Output of a DFT surrogate:

Crystal  Symmetry  System  Theory  Remark  Result
Li₂RuNbO₆  P1, #1  pair of Li_Nb and Nb_Li antisite defects, charge: 0  ML-DFT (r2SCAN)  -  ΔE for site exchange of a nearby atom pair 1.26 eV
face-centered cubic palladium  -  single manganese impurity atom  ML-DFT (r2SCAN)  -  E_sol relative to the pure solute element -1.64 eV
Fe₃Si (100)/ZnSb (001) interface  -  -  ML-r²SCAN+rVV10 with HSE06 band edges  this method failed a lab check  n-type SBH 0.55 eV
amorphous As90Y6Ta4 oxynitride with 21% N  -  -  ML-hybrid DFT (HSE06)  a learned potential made the glass  estimated E_g (with band tails) 3.43 eV
Sm₄CdNiSn₂O₁₂  P-1, #2  -  ML-DFT (r2SCAN)  -  ε_elec from r2SCAN 4.46
Sc3InGe2  R-3m  -  ML-DFT (r2SCAN)  -  estimated energy gap 0.00 eV
NaAuI7  Pnma  -  ML-DFT (r2SCAN)  -  effective mass of electrons 1.30 mₑ
amorphous Ge20Sb19Te61  -  -  ML-r²SCAN+D3  a learned potential made the glass  energy of formation per atom 0.02 eV per atom
Hg₂Zn₃O₅  P2₁, #4  -  ML-r²SCAN+rVV10  -  bulk modulus 97 GPa
PbSnO₃/LaAl₀.₂₅Sc₀.₇₅O₃ heterojunction grown on PrScO₃(001)  -  -  an ML model of a dielectric-dependent hybrid with spin–orbit coupling  this method failed a lab check  ΔE_v (first layer relative to the second layer) 0.56 eV
Ni9O14  C2  -  ML-r²SCAN+U  -  shear modulus μ 70 GPa
W₃Co₄Be₇Si  Fm-3m, #225  -  ML-DFT (r2SCAN)  -  shear modulus μ 141 GPa
glassy germanium-silicon-arsenic-sulfur (18 at.% Ge, 16 at.% Si, 32 at.% As and 34 at.% S)  -  -  ML-r²SCAN+D3  a learned potential made the glass  energy of formation per atom -0.19 eV per atom
Ba₂ZnSb₂ (011)/ScAl₃N₄ (010) [wurtzite (11-20)] heterojunction  -  -  ML-r²SCAN+rVV10 with HSE06 band edges  -  ΔE_v (film relative to the substrate) 2.52 eV
glassy Zr₂₃.₇Hf₁₁.₇O₅₂.₃N₁₂.₃  -  -  ML-r²SCAN+rVV10  a learned potential made the glass  Young's modulus 149 GPa
Pd₈BC₅  R-3m, #166  -  ML-DFT (r2SCAN)  -  shear modulus μ 54 GPa